Calculated results with some random noise added

approximate DFT-HSE06 gives a pair made of P on the In site and P on the In site in zinc-blende InP (F-43m) a binding energy (positive if bound) for P<sub>In</sub><sup>+1</sup> + P<sub>In</sub><sup>+1</sup> -> (P<sub>In</sub>-P<sub>In</sub>)<sup>+2</sup> of 1.41 eV.
approximate DFT-HSE06 predicts that a pair made of substitutional Be on the Al site and substitutional Ge on the Al site in 2H-AlN has a binding energy (positive if bound) for Fermi energy at the valence band edge of -0.02 eV.
approximate DFT-HSE06 predicts that a pair made of substitutional Mg on the Si site and Si on the N site in beta-Si<sub>3</sub>N<sub>4</sub> has a binding energy (positive if bound) for Mg<sub>Si</sub><sup>0</sup> + Si<sub>N</sub><sup>+2</sup> + h⁺ -> (Mg<sub>Si</sub>-Si<sub>N</sub>)<sup>+3</sup> of 8.69 eV.
approximate DFT-HSE06 predicts that a pair made of substitutional B on the Ga site and the F interstitial in wurtzite GaN (remark: B_Ga–F_i can rearrange into a lower defect; F_i can rearrange into a lower defect) has a binding energy (positive if bound) for B<sub>Ga</sub><sup>0</sup> + F<sub>i</sub><sup>0</sup> -> (B<sub>Ga</sub>-F<sub>i</sub>)<sup>0</sup> of 1.11 eV.